ML estimates for possibly hypothetical materials (not calculations).

GaSb/AlAs₁₋ₓSbₓ (x = 0.8125), (001) orientation, at the in-plane lattice constant of InP; ML-HSE06 + spin-orbit coupling (remark: this method failed a lab check); ΔE_c (AlAs₀.₁₈₇₅Sb₀.₈₁₂₅ relative to GaSb) -0.06 eV
Si₁₋ₓGeₓ (x = 0.1875)/Si₁₋ₓGeₓ (x = 0.125), (001) orientation, at the in-plane lattice constant of Si₀.₀₃Ge₀.₉₇; ML-HSE06 + spin-orbit coupling (remark: this method failed a lab check); ΔE_c (Si₀.₈₇₅Ge₀.₁₂₅ relative to Si₀.₈₁₂₅Ge₀.₁₈₇₅) -0.05 eV
ZnₓCd₁₋ₓSe (x = 0.3125)/InₓAl₁₋ₓAs (x = 0.5625), (001) orientation, at the in-plane lattice constant of InP; ML-HSE06 + spin-orbit coupling (remark: this method failed a lab check); ΔE_c (In₀.₅₆₂₅Al₀.₄₃₇₅As relative to Zn₀.₃₁₂₅Cd₀.₆₈₇₅Se) 0.36 eV
GaAs0.0625Sb0.9375/In0.4375Al0.5625As0.8125P0.1875 on In0.8125Ga0.1875P(001); ML-HSE06 + spin-orbit coupling (remark: this method failed a lab check); ΔE_c (In₀.₄₃₇₅Al₀.₅₆₂₅As₀.₈₁₂₅P₀.₁₈₇₅ relative to GaAs₀.₀₆₂₅Sb₀.₉₃₇₅) -0.11 eV